Machine-learning estimates, not calculations

Calculations on the ErMg(111) (Pm-3m)/NbAs(001) (I41md) interface with ML-estimated r²SCAN+rVV10 yield a separation work of 3.37 J/m².

With ML-estimated r²SCAN+rVV10, we obtain for the WTe2(001) (Pmn21)/NiSi(011) (Pnma) interface a separation work of 0.65 J/m².

Calculations on the HfH2(112) (I4/mmm)/PtCoO2(0001) (R-3m) interface with ML-estimated r²SCAN+rVV10 yield a separation work of 4.92 J/m².

Calculations on the BaTiO3(010) (Amm2)/UO3(100) (Pm-3m) interface with ML-estimated r²SCAN+rVV10 yield a separation work of 1.59 J/m².

With ML-estimated r²SCAN+rVV10, we obtain for P63/mmc Er(0001) on Fd-3m LuIr2(111) a separation work of 4.39 J/m².

Calculations on the HoAs(100) (Fm-3m)/NaBr(100) (Fm-3m) interface with ML-estimated r²SCAN+rVV10 (remark: this method failed a lab check: work of separation) yield a separation work of 0.8 J/m².

Calculations on the SrMg(100) (Pm-3m)/MoO2(010) (P21/c) interface with ML-estimated r²SCAN+rVV10 yield a separation work of 2.37 J/m².

Calculations on the OsSb2(010) (Pnnm)/K2Te(110) (Fm-3m) interface with ML-estimated r²SCAN+rVV10 yield a separation work of 0.52 J/m².

Calculations on the VB2(10-12) (P6/mmm)/ScSb(100) (Fm-3m) interface with ML-estimated r²SCAN+rVV10 yield a separation work of 2.74 J/m².

With ML-estimated r²SCAN+rVV10, we obtain for the Nb3Al2C(110) (P4132)/BaTiO3(11-20) (R3m) interface (remark: this method failed a lab check: work of separation) a separation work of 1.99 J/m².

With ML-estimated r²SCAN+rVV10, we obtain for the Nb(110) (Im-3m)/NaI(110) (Fm-3m) interface (remark: this method failed a lab check: work of separation) a separation work of 0.74 J/m².

Calculations on the Pd3Te2(021) (Cmcm)/Gd3BiO3(20-1) (C2/m) interface with ML-estimated r²SCAN+rVV10 (remark: this method failed a lab check: work of separation) yield a separation work of 2.49 J/m².

Calculations on the Bi(01-12) (R-3m)/NiF2(100) (P42/mnm) interface with ML-estimated r²SCAN+rVV10 (remark: this method failed a lab check: work of separation) yield a separation work of 0.35 J/m².

With ML-estimated r²SCAN+rVV10, we obtain for the PaN(100) (Fm-3m)/Cr3C(011) (Pnma) interface a separation work of 3.45 J/m².

Calculations on the Pt2Ge(10-10) (P-62m)/MgTe2(100) (Pa-3) interface with ML-estimated r²SCAN+rVV10 (remark: this method failed a lab check: work of separation) yield a separation work of 1.37 J/m².

Calculations on the Al(100) (Fm-3m)/Ta2C(01-11) (P-3m1) interface with ML-estimated r²SCAN+rVV10 yield a separation work of 3.15 J/m².

Calculations on Fd-3m Bi2Ru2O7(111) on P63/mmc Zn(0001) with ML-estimated r²SCAN+rVV10 yield a separation work of 1.46 J/m².

With ML-estimated r²SCAN+rVV10, we obtain for the LaSn3(100) (Pm-3m)/ScNi2(100) (Fd-3m) interface a separation work of 3.26 J/m².

Calculations on the Pd-terminated PdCoO2(0001)–Tl(0001) interface with ML-estimated r²SCAN+rVV10 (remark: this method has passed no lab check, and failed one on pairs that react) yield an ideal work of separation (W_sep) of 2.91 J/m².

With ML-estimated r²SCAN+rVV10, we obtain for Fm-3m Ag(100) on I4/mmm Na2HgO2(110) (remark: this method failed a lab check: work of separation) a separation work of 0.79 J/m².